Surrogate-model predictions

## fluorite CaF2, Cl on F's site next to Li on Ca's site
estimated HSE06 results
binding energy of the pair in charge state +3: 1.68 eV